Surrogate-model predictions

Q: What does ML-predicted r2SCAN+rVV10 give for Fm-3m AgBr(110) on R-3m NaInSe2(10-14)?
A: The work of separation is 0.6 J m-2.

Task: estimate the ML-predicted r2SCAN+rVV10 result for P4/mmm BaNb4O6(001) on Fm-3m MgO(100) (remark: this method failed a lab check: work of separation).
Answer: work of separation 1.91 J m-2

Q: What does ML-predicted r2SCAN+rVV10 give for the Sr3As4 (110) [Fdd2]/Zn2SnO4 (001) [Imma] [spinel (100)] interface?
A: The work of separation is 1.31 J m-2.

Q: What does ML-predicted r2SCAN+rVV10 give for the Y4C5 (010) [Pbam]/AlInN2 (110) [Pmc21] [wurtzite (10-10)] interface (remark: this method failed a lab check: work of separation)?
A: The work of separation is 2.43 J m-2.